Estimates for ideal, clean interfaces

Crystal, Functional, Remark, Work of separation [J/m²]
HfMo2(100) with a ZrSi2(010) overlayer, ML-r²SCAN+rVV10, -, 5.33
Fe(111) with a Zr2Ni(211) overlayer, ML-r²SCAN+rVV10, -, 4.7
P4/mmm NbIr(100) on Fm-3m ScS(100), ML-r²SCAN+rVV10, -, 2.9
R-3m Bi(0001) on Fm-3m Ir2P(110), ML-r²SCAN+rVV10, -, 1.4
W2B(101) with a NdSe(100) overlayer, ML-r²SCAN+rVV10, -, 2.32
NdSe2(100) with a TmTl(100) overlayer, ML-r²SCAN+rVV10, this method failed a lab check: work of separation, 1.97
InN(10-10) with an InGaN2(100) [wurtzite (11-20)] overlayer, ML-r²SCAN+rVV10, -, 2
CuInS2(110) with a Bi2O2Se(103) overlayer, ML-r²SCAN+rVV10, -, 0.63
P42/nmc Nb4O5(100) on R-3m RbSmSe2(10-14), ML-r²SCAN+rVV10, this method failed a lab check: work of separation, 1.53
Si(110) with a TmTl(110) overlayer, ML-r²SCAN+rVV10, this method failed a lab check: work of separation, 2.45
Ti3AlN(110) with an Al(100) overlayer, ML-r²SCAN+rVV10, -, 3.67
IrGe(011) with a ScRh3(100) overlayer, ML-r²SCAN+rVV10, -, 3.55